At the ML-HSE06 level, a N-for-O substitution (N_O) in cubic ZnBa2TeO6 (Fm-3m, cubic) (remark: further charges may be stable) shows a (0/−) CTL above the VBM of 2.1 eV.

According to ML-HSE06, N on Se's site in GaSe (P63/mmc) (remark: further charges may be stable) has a (0/−) CTL above the VBM of 0.2 eV.

At the ML-HSE06 level, a F-for-Se substitution (F_Se) in monoclinic AsSe2 (C2, monoclinic) (remark: further charges may be stable) shows a (0/−) CTL above the VBM of 1.2 eV.

At the ML-HSE06 level, a Se-on-Zn antisite (Se_Zn) in tetragonal Zn3BeDy2Se7 (I-42m, tetragonal) (remark: further charges may be stable; 4f levels left out) shows a (0/−) CTL above the VBM of 1.4 eV.

According to ML-r²SCAN with HSE06 band edges, a Li-for-Zn substitution (Li_Zn) in tetragonal ZnMgGe2P4 (I-4, tetragonal) (remark: further charges may be stable) has a (0/−) CTL above the VBM of 0.0 eV.

According to ML-r²SCAN+rVV10 with HSE06 band edges, a K-for-Ba substitution (K_Ba) in orthorhombic ScCuBaTe2Se (Cmcm, orthorhombic) (remark: further charges may be stable) has a (0/−) CTL above the VBM of 0.0 eV.

According to ML-r²SCAN+rVV10 with HSE06 band edges, an As-on-O antisite (As_O) in tetragonal Sr4SbAsO (I4mm, tetragonal) (remark: further charges may be stable) has a (0/−) CTL above the VBM of 1.4 eV.

At the ML-HSE06 level, Mg on Y's site in YF3 (P63/m) (remark: further charges may be stable) shows a (0/−) CTL above the VBM of 1.8 eV.

At the ML-r²SCAN+rVV10 with HSE06 band edges level, a S-site vacancy (V_S) in trigonal In3ScS6 (P-31c, trigonal) (remark: further charges may be stable) shows a (0/−) CTL above the VBM of 2.1 eV.

According to ML-HSE06, a P-on-Bi antisite (P_Bi) in tetragonal BiPO4 (I4_1/a, tetragonal) (remark: further charges may be stable) has a (0/−) CTL above the VBM of 3.9 eV.

According to ML-r²SCAN with HSE06 band edges, Nd on Mg's site in Mg2PN3 (Cmc21) (remark: further charges may be stable; 4f levels left out) has a (0/−) CTL above the VBM of 4.3 eV.

At the ML-HSE06 level, a Be-site vacancy (V_Be) in rhombohedral SnBeO3 (R3c, rhombohedral) (remark: further charges may be stable) shows a (0/−) CTL above the VBM of 1.7 eV.

According to ML-r²SCAN+rVV10 with HSE06 band edges, an Os-for-Zn substitution (Os_Zn) in tetragonal ZnMgTe2 (P-4m2, tetragonal) (remark: further charges may be stable) has a (0/−) CTL above the VBM of 1.8 eV.

At the ML-HSE06 level, an Ag-site vacancy (V_Ag) in monoclinic SnCdAg2SeS3 (Cm, monoclinic) (remark: further charges may be stable) shows a (0/−) CTL above the VBM of 0.1 eV.

At the ML-HSE06 level, a Nb-for-W substitution (Nb_W) in cubic WN2 (Fd-3m, cubic) (remark: further charges may be stable) shows a (0/−) CTL above the VBM of 0.3 eV.

At the ML-r²SCAN+rVV10 with HSE06 band edges level, interstitial As in YMg3As3 (R-3) (remark: further charges may be stable) shows a (0/−) CTL above the VBM of 0.8 eV.

According to ML-r²SCAN with HSE06 band edges, a Sb-for-Se substitution (Sb_Se) in trigonal HfCaSeO6 (P312, trigonal) (remark: further charges may be stable) has a (0/−) CTL above the VBM of 1.4 eV.

According to ML-r²SCAN with HSE06 band edges, a P-site vacancy (V_P) in monoclinic MgP2 (P2_1/c, monoclinic) (remark: further charges may be stable) has a (0/−) CTL above the VBM of 1.2 eV.

At the ML-HSE06 level, a Mn-for-vanadium substitution (Mn_V) in monoclinic V2SrO6 (P2_1/c, monoclinic) (remark: further charges may be stable) shows a (0/−) CTL above the VBM of 1.7 eV.

At the ML-DD-RSH-CAM level, a Sn-for-As substitution (Sn_As) in cubic Ca3AsCl3 (Pm-3m, cubic) (remark: further charges may be stable) shows a (0/−) CTL above the VBM of 1.9 eV.

At the ML-HSE06 level, a Tl-on-Zn antisite (Tl_Zn) in tetragonal Tl2ZnSiP4 (I-42m, tetragonal) (remark: further charges may be stable) shows a (0/−) CTL above the VBM of 1.2 eV.

At the ML-r²SCAN with HSE06 band edges level, a N-for-Se substitution (N_Se) in orthorhombic Ag3PSe4 (Pmn2_1, orthorhombic) (remark: further charges may be stable) shows a (0/−) CTL above the VBM of 0.1 eV.

At the ML-r²SCAN with HSE06 band edges level, a Sr-for-In substitution (Sr_In) in monoclinic AlIn3N4 (Cm, monoclinic) (remark: further charges may be stable) shows a (0/−) CTL above the VBM of 0.4 eV.

According to ML-r²SCAN+rVV10 with HSE06 band edges, an Y-for-In substitution (Y_In) in monoclinic Al2InSb3 (Cc, monoclinic) (remark: further charges may be stable) has a (0/−) CTL above the VBM of 1.6 eV.

According to ML-r²SCAN+rVV10 with HSE06 band edges, a Th self-interstitial (Th_i) in tetragonal Th3IN3Cl2 (P4/nmm, tetragonal) (remark: further charges may be stable) has a (0/−) CTL above the VBM of 3.0 eV.

According to ML-DD-RSH-CAM, a Cl-for-S substitution (Cl_S) in monoclinic ScY2K3S6 (C2, monoclinic) (remark: further charges may be stable) has a (0/−) CTL above the VBM of 3.9 eV.

According to ML-r²SCAN+rVV10 with HSE06 band edges, a Mn-for-Ga substitution (Mn_Ga) in orthorhombic AlGa2RbF8 (Cmme, orthorhombic) (remark: further charges may be stable) has a (0/−) CTL above the VBM of 3.8 eV.

At the ML-DD-RSH-CAM level, a Mg-for-Ga substitution (Mg_Ga) in hexagonal GaN (P6_3mc, hexagonal) (remark: further charges may be stable) shows a (0/−) CTL above the VBM of 0.6 eV.

According to ML-HSE06, a F-for-Bi substitution (F_Bi) in orthorhombic Bi2InLiK2 (Ibam, orthorhombic) (remark: further charges may be stable) has a (0/−) CTL above the VBM of 0.6 eV.

According to ML-r²SCAN with HSE06 band edges, Zr vacancy in Zn2ZrTiN4 (P3m1) (remark: further charges may be stable) has a (0/−) CTL above the VBM of 0.5 eV.

At the ML-r²SCAN+rVV10 with HSE06 band edges level, an Al-site vacancy (V_Al) in tetragonal AlInSb2 (P-4m2, tetragonal) (remark: further charges may be stable) shows a (0/−) CTL above the VBM of 0.2 eV.

At the ML-r²SCAN with HSE06 band edges level, a Zr-for-La substitution (Zr_La) in monoclinic Al2La4O9 (P2_1/c, monoclinic) (remark: further charges may be stable) shows a (0/−) CTL above the VBM of 5.4 eV.